Every entry in this file is a machine-learned estimate of what the listed functional would return, not a calculated or measured result. Some random noise has been added.

The value we adopt for the ML-estimated HSE06 defect binding energy (pair and separate parts all uncharged, positive means bound) of the 1NN complex of Li occupying one Ge site with the Nb-on-Ge substitution in Ge is 2.3 eV.
The table lists the ML-estimated HSE06 interstitial trapping energy for the defect in Si (Fd-3m) made by adding an interstitial N atom to a vacancy whose nearest neighbours include four Se (remark: all defects neutral) as -0.1 eV.
With the ML-estimated HSE06 functional, the binding energy (drop in energy from two distant neutral defects to one neutral pair) for a defect pair in Ge (Fd-3m) with an interstitial N atom next to Co substituting for Ge works out to 1.55 eV.
As for silicon containing interstitial Cl attached to the dopant-decorated vacancy In4V (remark: all defects neutral), the interstitial-to-cluster binding energy with ML-estimated HSE06 comes out at 3.9 eV.
This section concerns an interstitial Pd atom paired with the Na interstitial at nearest-neighbour distance in SiGe, whose binding energy (separated minus paired, all defects neutral) in ML-estimated HSE06 is 1.10 eV.
Result for one Pt atom in an interstitial position and one Ru atom in place of a host Si atom in adjacent positions in the SiGe, ordered as zinc blende (the real alloy is random) lattice, ML-estimated HSE06 level, binding energy (neutral pair relative to its separate neutral parts, positive if bound): about 1.6 eV.
At the ML-estimated HSE06 level, the binding energy of the added interstitial for a single Au interstitial attached to a dopant-vacancy complex of composition Zn3V in silicon (remark: all defects neutral) is 3.7 eV.
When Au at a site normally held by Si directly beside the H interstitial in SiGe (F-43m) is treated with ML-estimated HSE06, the binding energy (drop in energy from two distant neutral defects to one neutral pair) is 1.72 eV.
Applied to Fe occupying one Ge site next to Pt on the Ge sublattice in SiGe, ordered as zinc blende (the real alloy is random) (remark: all defects neutral), ML-estimated HSE06 gives the binding energy as 0.4 eV.
The ML-estimated HSE06 value of the association energy (energy released on pairing, with all species neutral) for the nearest-neighbour pair of Ag substituting for Ge and W on the Ge sublattice in SiGe (F-43m) is 0.7 eV.
We consider substitutional Re on the Si site paired with Mg on the Si sublattice at nearest-neighbour distance in silicon, for which the ML-estimated HSE06 pairing energy (isolated neutral defects minus neutral pair, positive if bound) is 1.4 eV.
The short answer is that the ML-estimated HSE06 pair stabilization energy (energy saved by combining two neutral defects into a neutral complex) for the Na interstitial and one Ga atom in place of a host Si atom on neighbouring sites in Si (Fd-3m) is 1.6 eV.
With the ML-estimated HSE06 functional, the neutral-pair binding energy for a defect pair in Ge (Fd-3m) with In occupying one Ge site next to the W_Ge substitutional defect works out to 0.0 eV.
